Within ML-r2SCAN, SrNiIrPd5 (space group #44) is found to have a bulk modulus K of 137 GPa.
Within ML-r2SCAN, Y2Sc9Ga6Ni3 (space group #136) is found to have a bulk modulus K of 85 GPa.